Rough figures, taken from calculations and perturbed at random

monoclinic HfO2 [P21/c], one Cu atom in an interstitial position next to S at a site normally held by O
functional: approximate HSE06
remark: the host may rearrange around S_O–Cu_i(+8); S_O–Cu_i(+8) may not be converged; S_O–Cu_i(+7) may not be converged; the host may rearrange around S_O–Cu_i(+7); a level of S_O–Cu_i may be missing
ε(+8/+7) measured down from the conduction band edge: 4.91 eV